Machine-learning estimates, not calculations

[surrogate HSE06] Cu2O (Pn-3m), In on Cu's site next to Mo on Cu's site: binding energy (positive if they attract) (Fermi level at mid-gap) = -0.06 eV
[ML-predicted HSE06] c-boron nitride, hydrogen-fluorine pair (Hᵢ–F_N): binding energy (positive if they attract) (F_N(0) + H_i(0) → F_N–H_i(0)) = 3.01 eV
[ML-predicted HSE06] c-indium sesquioxide, germanium-cadmium pair (Ge_In–Cd_In): binding energy (positive if they attract) (Cd_In(0) + Ge_In(+1) → Cd_In–Ge_In(+1)) = 0.29 eV
[ML-predicted HSE06] wurtzite gallium mononitride (No. 186), gallium-chlorine pair (Gaᵢ–Clᵢ): binding energy (positive if they attract) (between neutral defects) = 1.92 eV
[ML-HSE06] wurtzite zinc monoxide, vacancy-niobium pair (V_Zn–Nb_Zn) (remark: shallow levels aren't counted): transition level above valence band (+2/+1) = 0.05 eV
[ML-HSE06] tetragonal SrTiO3 (I4/mcm), Re on Sr's site next to interstitial Fe: binding energy (positive if they attract) (between neutral defects) = 0.87 eV
[estimated HSE06] polar orthorhombic hafnium dioxide, bromine diffusing interstitially, q=+3: migration barrier = 1.75 eV
[ML-predicted HSE06] 4H-carborundum (No. 186), fluorine-boron pair (Fᵢ–B_C): binding energy (positive if they attract) (B_C(0) + F_i(+1) → B_C–F_i(+1)) = 2.17 eV
[estimated HSE06] diamond cubic elemental silicon (No. 227), lithium-phosphorus pair (Liᵢ–P_Si) (remark: shallow levels aren't counted): transition level above valence band (+2/0) = 0.87 eV
[surrogate HSE06] cubic yttrium(III) oxide, phosphorus-aluminum pair (P_Y–Al_Y) (remark: shallow levels aren't counted): transition level above valence band (+2/0) = 3.79 eV
[ML-estimated HSE06] HfZrO4 (Pc), Ag on Hf's site next to Mn on Zr's site, an ordered alloy: binding energy (positive if they attract) (Ag_Hf(-3) + Mn_Zr(0) → Ag_Hf–Mn_Zr(-3)) = 0.27 eV
[surrogate HSE06] wurtzite AlN (P63mc), Fe on Al's site next to interstitial Cr (remark: shallow levels aren't counted): transition level above valence band (+3/+2) = 0.41 eV
[ML-predicted HSE06] rutile tin(IV) oxide, hydrogen-silicon pair (Hᵢ–Si_Sn): binding energy (positive if they attract) (Si_Sn(+1) + H_i(+1) → Si_Sn–H_i(+2)) = 0.03 eV
[ML-predicted HSE06] rhombohedral lanthanum aluminum oxide, nitrogen diffusing interstitially, q=+1: migration barrier = 1.9 eV
[estimated HSE06] ZrSiO4 (I41/amd), Ga migration by the interstitial mechanism, zircon-type, charge +1: migration barrier = 0.19 eV
[surrogate HSE06] diamond-cubic germanium, nitrogen-chlorine pair (Nᵢ–Clᵢ): binding energy (positive if they attract) (between neutral defects) = 1.72 eV